Estimates for ideal, clean interfaces

Within ML-estimated r²SCAN+rVV10, a Zn (0001)/MoO3 (100) junction (remark: this method failed a lab check: work of separation) is found to have a work of separation of 0.73 J/m².
Within ML-estimated r²SCAN+rVV10, a NbGa3 (001)/YTaO4 (001) junction (remark: this method failed a lab check: work of separation) is found to have a work of separation of 1.63 J/m².
Within ML-estimated r²SCAN+rVV10, a HfIr3 (100)/ZnSnP2 (110) junction (remark: this method failed a lab check: work of separation) is found to have a work of separation of 3.84 J/m².
P63/mmc Co(10-11) on P63/mmc Zr(0001) was studied in ML-estimated r²SCAN+rVV10, where its work of separation equals 4.48 J/m².
Within ML-estimated r²SCAN+rVV10, a BaAg5 (0001)/FeSn (10-10) junction is found to have a work of separation of 1.79 J/m².
Pnma Pt3Ge2(001) on Pm-3m ScRh3(100) was studied in ML-estimated r²SCAN+rVV10, where its work of separation equals 3.62 J/m².
P63/mmc Mg(10-11) on P63mc InN(11-20) was studied in ML-estimated r²SCAN+rVV10 (remark: this method failed a lab check: work of separation), where its work of separation equals 1.83 J/m².
Within ML-estimated r²SCAN+rVV10, P63/mmc Sr(0001) on Pnma IrSi(101) is found to have a work of separation of 2.26 J/m².
a Sr (0001)/TaAs2 (20-1) junction was studied in ML-estimated r²SCAN+rVV10, where its work of separation equals 2.25 J/m².
an Ag (110)/YPt3 (111) junction was studied in ML-estimated r²SCAN+rVV10, where its work of separation equals 2.38 J/m².
a TiGe2 (001)/InP (100) junction was studied in ML-estimated r²SCAN+rVV10 (remark: this method failed a lab check: work of separation), where its work of separation equals 1.85 J/m².
Within ML-estimated r²SCAN+rVV10, a Ca2SnO4 (010)/GdTaO4 (001) junction is found to have a work of separation of 1.58 J/m².
a hexagonal Co (10-10)/Pd2Si (10-10) junction was studied in ML-estimated r²SCAN+rVV10, where its work of separation equals 3.43 J/m².
Within ML-estimated r²SCAN+rVV10, a Fe3Al (110)/Gd3BiO3 (100) junction (remark: this method failed a lab check: work of separation) is found to have a work of separation of 2.28 J/m².
Within ML-estimated r²SCAN+rVV10, Pm-3m LaMg(111) on P42/mnm MoO2(100) is found to have a work of separation of 3.54 J/m².
a TiW (100) [bcc (100)]/MgTe2 (100) junction was studied in ML-estimated r²SCAN+rVV10 (remark: this method failed a lab check: work of separation), where its work of separation equals 2.52 J/m².
Within ML-estimated r²SCAN+rVV10, a Ti2InN (0001)/ZrTe2 (0001) junction is found to have a work of separation of 1.96 J/m².
Within ML-estimated r²SCAN+rVV10, a Pt2Si (101)/Au (111) junction is found to have a work of separation of 2.33 J/m².
Within ML-estimated r²SCAN+rVV10, a MnPt (101)/SnSe (100) (Pnma) junction (remark: this method failed a lab check: work of separation) is found to have a work of separation of 1.21 J/m².
a WC (10-10)/LaH2 (111) junction was studied in ML-estimated r²SCAN+rVV10, where its work of separation equals 3.14 J/m².
Within ML-estimated r²SCAN+rVV10, an Ag2SO4 (011)/K2Te (110) junction is found to have a work of separation of 1.14 J/m².
a TmMg (110)/Dy (10-10) junction was studied in ML-estimated r²SCAN+rVV10, where its work of separation equals 1.95 J/m².
Within ML-estimated r²SCAN+rVV10, a LaH2 (111)/PtAl (111) junction is found to have a work of separation of 3.06 J/m².
Within ML-estimated r²SCAN+rVV10, a SrPd5 (0001)/TiSi2 (001) (Fddd) junction is found to have a work of separation of 4.28 J/m².
a Ge (110)/SiSe2 (100) junction was studied in ML-estimated r²SCAN+rVV10, where its work of separation equals 0.22 J/m².
Within ML-estimated r²SCAN+rVV10, a Rb2Te (110)/TiNiSn (100) junction is found to have a work of separation of 0.87 J/m².
a TiC (100)/TiB (101) junction was studied in ML-estimated r²SCAN+rVV10, where its work of separation equals 3.6 J/m².
Within ML-estimated r²SCAN+rVV10, a Cu6Sn5 (100)/Fe (110) junction is found to have a work of separation of 2.81 J/m².
Within ML-estimated r²SCAN+rVV10, Ce (111) on a FeSi-structured CoSi (110) substrate (remark: this method has passed no lab check, and failed one on pairs that react) is found to have a work of separation of 3.2 J/m².
a Nb5Si3 (100)/Si2CN4 (100) junction was studied in ML-estimated r²SCAN+rVV10 (remark: this method failed a lab check: work of separation), where its work of separation equals 2.31 J/m².
an Y2C (0001)/Ni3N (0001) junction was studied in ML-estimated r²SCAN+rVV10, where its work of separation equals 4.17 J/m².
a Ta2GaC (0001)/ScSi (010) junction was studied in ML-estimated r²SCAN+rVV10, where its work of separation equals 3.17 J/m².